Machine-learning estimates, not calculations

crystal; case; method; remark; result
Hf0.5Zr0.5O2 in hafnia's polar orthorhombic form, with Hf and Zr in alternate (001) planes; nearest-neighbour configuration of La on the Hf sublattice and Sr occupying one Zr site; ML-predicted HSE06; shallow levels aren't counted; energy of the +2/+1 transition below the conduction band bottom 5.07 eV
baddeleyite-type HfO2; Sc substituting for Hf paired with a N atom at an interstitial site; estimated HSE06; shallow levels aren't counted; transition level below conduction band (+2/+1) 4.28 eV